# Values estimated by a neural network for materials that may not exist (not simulated directly)

Within ML-r²SCAN, Ca$_2$F$_4$S$_3$W (P-1) is found to have a Fröhlich coupling constant α for holes of 4.5.

Within ML-r²SCAN, La$_2$Te$_5$Th (Pnma) is found to have a Fröhlich coupling constant α for holes of 0.88.

Y2ThS5 (Pnma) was studied in ML-r²SCAN, where its Fröhlich coupling constant α for holes equals 1.35.

Within ML-r²SCAN, Ba$_2$O$_4$Pb (Pbam) is found to have a Fröhlich coupling constant α for holes of 4.6.

Within ML-r²SCAN, Cu$_2$S$_3$Si (Imm2) is found to have a Fröhlich coupling constant α for holes of 0.39.

Within ML-r2SCAN+rVV10 and r2SCAN, Ca$_3$Ga$_6$Mg$_4$P$_{10}$ (P1) is found to have a Fröhlich coupling constant α for holes of 0.74.

SrGeBiAsSe6 (R-3) was studied in ML-r2SCAN+rVV10 and r2SCAN, where its Fröhlich coupling constant α for holes equals 1.82.

Within ML-r²SCAN, K2S2O7 (C2/c) is found to have a Fröhlich coupling constant α for holes of 23.1.